These calculated values have been blurred a little, so none is exact.

Q: What is the approximate dielectric-dependent hybrid + spin-orbit coupling electron barrier from the first layer into the second for PbSnO3/PbZrO3 on PbSnO3(001) (remark: this method failed a lab check: barrier for electrons)? A: about 0.99 eV.
This section concerns gallium occupying Ge or Si lattice sites at the interface of Si0.75Ge0.25 on (110)-oriented silicon (at a coverage of 0.6 × 10¹⁴ atoms cm⁻²) (remark: the alloy is an ordered stand-in), whose segregation energy (from the interior of Si0.75Ge0.25) in approximate r2SCAN is -0.1 eV.
Approximate r2SCAN puts the migration barrier (in all three dimensions) for carbon-vacancy-assisted migration of carbon-site germanium in diamond-cubic C (Fd-3m, q=-2) at about 8.1 eV.
For Sr0.5Pb0.5Zr0.75Ti0.25O3/Pb0.5Ba0.5SnO3 grown on Sr0.5Pb0.5Zr0.75Ti0.25O3(001), the hole barrier from the first layer into the second expected from approximate dielectric-dependent hybrid + spin-orbit coupling is about 1.11 eV.
